Output of a DFT surrogate for real and hypothetical materials

With ML-r²SCAN+rVV10, we obtain for HoAgSe2 (I41md) a mean linear thermal expansion at 300 K of 14 ppm/K. Calculations on an amorphous SiO2/HfO2 gate stack with 10.9×10¹⁴ cations/cm² in its 50% La–50% Gd oxide dipole layer with ML-r2SCAN meta-GGA (remark: a learned potential made the glass; this method failed a lab check; the HfO2 is largely crystalline) yield a threshold shift of -0.56 V.